Surrogate-model predictions

{"formula": "Dy (0001) [P6₃/mmc]/NbGe₂ (0001) [P6₂22] stack", "xc": "estimated r2SCAN+rVV10", "work per unit area to separate the interface into two free surfaces [J m⁻²]": 3.15}
{"formula": "V₃Ge (100) [Pm3̄n]/FeF₂ (001) [P4₂/mnm] stack", "xc": "estimated r2SCAN+rVV10", "remark": "this method failed a lab check: work of separation", "work per unit area to separate the interface into two free surfaces [J m⁻²]": 2.39}
{"formula": "I4/mmm Y2BiO2(101) on Fm-3m ThN(100)", "xc": "estimated r2SCAN+rVV10", "work per unit area to separate the interface into two free surfaces [J m⁻²]": 1.73}
{"formula": "ThNi₂ (0001) [P6/mmm]/CsN₃ (110) [I4/mcm] stack", "xc": "estimated r2SCAN+rVV10", "remark": "this method failed a lab check: work of separation", "work per unit area to separate the interface into two free surfaces [J m⁻²]": 0.31}